Estimates, from a fitted model

For each compound: ML-estimated band-gap energy [eV]; ML-estimated volume per atom [Å³/atom]; ML-estimated tensile modulus [GPa]; ML-estimated highest zone-center phonon frequency [cm⁻¹]
BaAgB5O9, 3.59, 11.90, 64, 1634
Bi<sub>0.8</sub>Sb<sub>1.2</sub>Te<sub>3</sub>, 0.15, 32.5, 49.3, 154
TlSn0.81Bi0.19Se2, 0.89, 28.6, 35.5, 194
BaPdCl<sub>4</sub>O<sub>12</sub>, 2.71, 16.03, 23.4, 1130
Zn0.89Cd0.11Te, 2.18, 28.7, 58, 190
AgIn<sub>4.7</sub>Al<sub>0.3</sub>S<sub>8</sub>, 1.90, 22.9, 57, 403
Cu<sub>6</sub>GeWSe<sub>8</sub> (F-43m), 1.17, 21.5, 58, 305
Ca3Cd9Ga2Sb6P4, 0.64, 25.7, 59, 271